Estimated by a model fitted to DFT

Cmcm ScGe(111) on Fm-3m HfB12(100) by ML-predicted r2SCAN+rVV10 -> W_sep 2.82 J/m^2
Pm-3m ZrRu(110) on P-62m CaAgP(10-10) by ML-predicted r2SCAN+rVV10 (remark: this method failed a lab check: work of separation) -> W_sep 2.76 J/m^2
Ca(001)/V2C(110) interface by ML-predicted r2SCAN+rVV10 (remark: this method has passed no lab check, and failed one on pairs that react) -> W_sep 2.25 J/m^2
rhombohedral Ba2PCl(0001) on top of cubic GaAs(111)A by ML-predicted r2SCAN+rVV10 -> W_sep 0.61 J/m^2
orthorhombic Sr3Sn2O7(100) on top of orthorhombic SiSe2(010) by ML-predicted r2SCAN+rVV10 -> W_sep 0.28 J/m^2
orthorhombic Ru2Si(001) on top of hexagonal Hf2S(10-12) by ML-predicted r2SCAN+rVV10 -> W_sep 4.3 J/m^2
P-31m SrSb2O6(10-12) on I-42m Cu2HgGeS4(001) by ML-predicted r2SCAN+rVV10 -> W_sep 0.82 J/m^2
cubic CaO(100) on top of SiO2(001) [P41212] by ML-predicted r2SCAN+rVV10 -> W_sep 2.56 J/m^2
tetragonal Nb3Si2(110) on top of cubic YB12(111) by ML-predicted r2SCAN+rVV10 -> W_sep 5.13 J/m^2
orthorhombic CaZrO3(010) on top of orthorhombic LaInO3(100) by ML-predicted r2SCAN+rVV10 -> W_sep 1.28 J/m^2
trigonal MgBr2(0001) on top of tetragonal BaCu2O2(100) by ML-predicted r2SCAN+rVV10 -> W_sep 0.31 J/m^2
Cmce P(010) on Fd-3m MgAl2O4(110) by ML-predicted r2SCAN+rVV10 -> W_sep 0.38 J/m^2
tetragonal CuGaSe2(110) on top of orthorhombic Sc2Se3(001) by ML-predicted r2SCAN+rVV10 -> W_sep 1.04 J/m^2
Pb(001)/Nb2O5(110) interface by ML-predicted r2SCAN+rVV10 (remark: this method failed a lab check: a work of adhesion's change between two substrates) -> W_sep 0.54 J/m^2
TiSi2(010) [Fddd] on top of hexagonal Os(0001) by ML-predicted r2SCAN+rVV10 -> W_sep 4.73 J/m^2
rhombohedral NaLuS2(0001) on top of cubic BAs(111)A by ML-predicted r2SCAN+rVV10 -> W_sep 0.31 J/m^2